Rough figures, taken from calculations and perturbed at random

* monoclinic HfO2 in #14, Cu in an interstitial position next to Ca at the Hf position: approximate HSE06 transition level above valence band (-1/-3) 4.69 eV